ML estimates (not simulated directly)

ML-r2SCAN run on KSr5BiZn3Ge5O21 in P2 finished: estimated band gap = 1.6 eV
ML-r2SCAN run on Sc3Mg2Cu in P4/mmm finished: estimated band gap = 0.0 eV